Learned estimates of DFT results for known or invented materials:

When ScAsO4 (scandium orthoarsenate) in Pnnm is calculated with ML-DFT (r2SCAN), the electronic part of the relative permittivity at the r²SCAN level is 3.47. When a substitutional B impurity at the Si site in SiC (carborundum) in F-43m is calculated with ML-hybrid DFT (HSE06) (remark: further charges may be stable), the (0/-) CTL above the VBM is 0.22 eV.